Neither calculated nor measured, every value below is a machine-learned model's estimate of what the named method would find. Some random noise has been added.

For Na (110) on TiO2-ended SrTiO3 (001) with an amount of silicon equivalent to 1.78 ML trapped beneath the film (remark: this method failed a lab check: a work of adhesion's change between two substrates), we find the ML-estimated r2SCAN+rVV10 separation energy per unit area (after relaxation, impurity kept on the side that minimizes the energy) to be 0.9 J m⁻².
Evaluating the relaxed film-substrate work of separation for a layer of Sn (100) on a substrate of NbN (001) with hydrogen at 1.20 monolayer coverage sandwiched between them (remark: not checked against measurements) with ML-estimated DFT-r2SCAN gives 0.5 J m⁻².
With exchange and correlation described by ML-estimated r2SCAN+rVV10, the work of separation (relaxed, with the impurity staying on whichever surface gives the lower energy) for a layer of Sn (100) on a substrate of LiTaO3 (10-10) with boron at 8.5 atoms per nm² sandwiched between them (remark: this method failed a lab check: a work of adhesion's change between two substrates) is 0.4 J m⁻².
Applied to a layer of Au (111) on a substrate of TiN (001) with 3.4 hydrogen atoms per square nanometre sandwiched between them (remark: this method has passed no lab check, and failed one on pairs that react), ML-estimated r2SCAN+rVV10 gives the work of separation (relaxed separated slabs minus the joined interface, per unit area, with the impurity on its preferred side) as 1.34 J m⁻².
